Neural-network predictions for known or invented materials (not first-principles results).

According to ML-r²SCAN+rVV10 with HSE06 band edges, N incorporated on the S sublattice (NS) in BaZnSnS$_4$ [Fdd2, no. 43] (remark: further charges may be stable) has a (0/-) charge transition level above the VBM of 1.22 eV.